Estimated by a model fitted to DFT

Within surrogate r2SCAN+rVV10, TiGa3 (112) (I4/mmm) grown on Sr2Si (001) (Pnma) (remark: this method failed a lab check: work of separation) is found to have a work of separation of 1.44 J m-2.

Mo2C (101) (Pbcn) grown on Ac (111) (Fm-3m) was studied in surrogate r2SCAN+rVV10, where its work of separation equals 3.01 J m-2.

SiGe (110) (F-43m) grown on BaZnF4 (110) (Cmc21) was studied in surrogate r2SCAN+rVV10, where its work of separation equals 1.36 J m-2.

YSi (001) (Cmcm) grown on PbClF (001) (P4/nmm) was studied in surrogate r2SCAN+rVV10 (remark: this method failed a lab check: work of separation), where its work of separation equals 0.91 J m-2.

YZn (100) (Pm-3m) grown on Ni3C (11-23) (R-3c) was studied in surrogate r2SCAN+rVV10, where its work of separation equals 4.09 J m-2.

Within surrogate r2SCAN+rVV10, NbB2 (0001) (P6/mmm) grown on Ti3Al (20-21) (P63/mmc) is found to have a work of separation of 5.81 J m-2.

Zr (0001) (P63/mmc) grown on KAs (010) (P212121) was studied in surrogate r2SCAN+rVV10 (remark: this method failed a lab check: work of separation), where its work of separation equals 1.01 J m-2.

Within surrogate r2SCAN+rVV10, Ag2GeS3 (100) (Cmc21) grown on AlInN2 (010) (Pmc21) [wurtzite (10-10)] is found to have a work of separation of 0.86 J m-2.

ZnSe (110) (F-43m) grown on RuSb2 (110) (Pnnm) was studied in surrogate r2SCAN+rVV10, where its work of separation equals 0.49 J m-2.

Within surrogate r2SCAN+rVV10, Rh (110) (Fm-3m) grown on K (100) (Im-3m) is found to have a work of separation of 1.56 J m-2.

Within surrogate r2SCAN+rVV10, TiP2S6 (100) (Fdd2) grown on BaTe2 (101) (I4/mcm) is found to have a work of separation of 0.28 J m-2.

Within surrogate r2SCAN+rVV10, Ir (111) (Fm-3m) grown on Ni (111) (Fm-3m) is found to have a work of separation of 4.88 J m-2.